Rough figures, taken from calculations and perturbed at random.

The value we adopt for the approximate r2SCAN (Ansatz, relaxing) segregation energy per defect of the Mo Σ27(552) GB with S segregated to both the large- and small-volume substitutional sites is -2.3 eV.
The approximate r2SCAN (Ansatz, on a learned potential's structure, coarse mesh) data give the segregation energy per defect for a Σ7(123) grain boundary in Rh with H in hole 1 and S in hole 3 and H for its roomy atom and P for its tight atom as about -1.3 eV.
The table lists the approximate r2SCAN (Ansatz, relaxing) segregation energy per defect for a Σ5(310) GB in Mo with interstitial C at site 3 as about -2.4 eV.
Based on approximate LDA (VASP, on a learned potential's structure), the segregation energy per defect for Mo Σ9(114) GB + O_i (site 1) + C_i (site 2) + C_Mo (tight site) is estimated at about -2.36 eV.
